Approximate values from a learned model for known or invented materials

ML-DFT-r2SCAN gives Ir and Re on each other's sites in Re5Ir4 in P63/mcm (charge: 0) a defect formation energy E_form of a closely spaced antisite pair of 0.69 eV. ML-r2SCAN+rVV10 predicts that a-In2O3–SiO2–GeO2 (41.8 mol% In2O3, 46.8 mol% SiO2, 11.3 mol% GeO2) (remark: a learned potential made the glass) has a Young's modulus of 89 GPa. an ML model of the study of a defect (r2SCAN, against HSE06's band edges) gives P in an interstitial position (P_i) in monoclinic rhodium diantimonide (RhSb2) in P21/c, no. 14 (remark: further charges may be stable) a defect formation energy for a midgap Fermi level, minimized over the allowed atomic chemical potentials of 2.69 eV. ML-r2SCAN+rVV10 predicts that an isolated Sc impurity in rhombohedral arsenic (As) in R-3m, no. 166 has a solution enthalpy referenced to the pure solute element of -1.26 eV. ML-r2SCAN+rVV10 predicts that a-W0.64Hf0.22La0.08Si0.06O1.47N0.76 (remark: a learned potential made the glass) has a gravimetric density of 7.53 g/cm3. ML-TASK predicts that tetragonal Cd3Ga2Ge2P4S4 in P-4, no. 81 has an estimated band gap Eg of 2.42 eV. ML-DFT-HSE06 gives the (01-15) surface of MnF2 in R-3m (from the bulk band edges) an E_vac − E_VBM of 7.35 eV. ML-DFT-r2SCAN predicts that Zr6RuN4 in Cmcm has an estimated band gap Eg of 0.00 eV.